Within ML-r2SCAN meta-GGA, tetragonal Cs<sub>2</sub>AlTi<sub>2</sub>BO<sub>8</sub> (#122) is found to have a predicted direct band gap of 4.53 eV.

orthorhombic BaZnSiTe<sub>4</sub> (#49) was studied in ML-r2SCAN meta-GGA, where its predicted direct band gap equals 1.11 eV.